Approximate values from a learned model for possibly hypothetical materials (not calculations)

| Formula | Symmetry | Method | Reflection dip wavelength λ_dip [nm] |
|---|---|---|---|
| ZrYN | #147 | ML-r2SCAN+rVV10 | 452 |
| AlPd3Ca2As4 | #115 | ML-DFT (r2SCAN) | 567 |
| ScNb2Rh5 | Pbam | ML-DFT (r2SCAN) | 524 |
| ZnCoY2Sb | #123 | ML-r2SCAN+rVV10 | 529 |
| ZnCuPdSr | #160 | ML-DFT (r2SCAN) | 437 |
| SrNiZnSi2 | I-4m2 | ML-DFT (r2SCAN) | 717 |
| Ir2AlGe | Fmmm | ML-DFT (r2SCAN) | 560 |
| InFeGe6 | #65 | ML-DFT (r2SCAN) | 521 |
| Ca8Ti3ZnNi4 | P4/mmm | ML-DFT (r2SCAN) | 475 |
| Bi3Cr8Al2Te9 | #160 | ML-DFT (r2SCAN) | 561 |
| Ga3Ca3As | #12 | ML-DFT (r2SCAN) | 522 |
| Sn2Co4In8ScZr7 | #9 | ML-DFT (r2SCAN) | 496 |
| YSrBa2Se4 | #10 | ML-r2SCAN+rVV10 | 686 |
| Sc2U3Ti14N19 | P-62m | ML-DFT (r2SCAN) | 426 |
| ZrCu6Bi6 | Immm | ML-DFT (r2SCAN) | 515 |
| Al2In | #62 | ML-DFT (r2SCAN) | 633 |
| Al2IrRuLa2 | #72 | ML-DFT (r2SCAN) | 514 |
| Au4AgMn | #123 | ML-DFT (r2SCAN) | 449 |
| AlBeNi2 | #123 | ML-DFT (r2SCAN) | 458 |
| CuRh3La2Ge4 | #115 | ML-DFT (r2SCAN) | 468 |
| Co5Mn | #189 | ML-DFT (r2SCAN) | 531 |
| CoScMg4Y4Sr | #64 | ML-DFT (r2SCAN) | 474 |
| Y2RuSi2 | C2/m | ML-DFT (r2SCAN) | 588 |
| VZrMg | Fmmm | ML-DFT (r2SCAN) | 499 |